Surrogate-model predictions for real and hypothetical materials (not first-principles results)

[ML-r²SCAN] CuMgTi2TaC2O3 [R3m]: modulus of rigidity = 93 GPa
[ML-r²SCAN] Ca9Y2Bi4O21 [Pmm2, #25]: formation energy per atom = -2.53 eV atom⁻¹